TaW4Ge9P in I4mm by ML-r²SCAN → incompressibility 190 GPa
Al0.75Ga0.25As/AlAs0.9375Sb0.0625 on Ge(110) by ML-HSE06 + SOC (remark: this method failed a lab check) → valence band offset Ev(Al₀.₇₅Ga₀.₂₅As) − Ev(AlAs₀.₉₃₇₅Sb₀.₀₆₂₅) -0.02 eV
monolayer phosphorene on TiN(110) by ML-r2SCAN+rVV10 with HSE06 band edges (remark: this method failed a lab check) → n-type barrier height 0.42 eV
ThS₂(100) [Pnma]/SrZrO₃(101) [Pnma] interface, lattice match 3 by ML-r2SCAN+rVV10 (remark: this method failed a lab check) → separation work 1.07 J/m^2
Zr6Tl2O in Fm-3m by ML-HSE06 → estimated band gap 0.00 eV
Y2Mo4O15 in P21/c, Mg on Y's site by ML-r2SCAN with HSE06 band edges (remark: further charges may be stable) → (0/−) charge transition level above the VBM 1.40 eV
YMgAl₆Si₆ in Amm2, No. 38 by ML-r²SCAN → ΔEf -0.07 eV/atom
Ca₃Al₂P₄ in C2/c, No. 15, silicon atom occupying an aluminum lattice site, in the growth that favours it most by ML-r2SCAN with HSE06 band edges (remark: further charges may be stable) → midgap formation energy 0.57 eV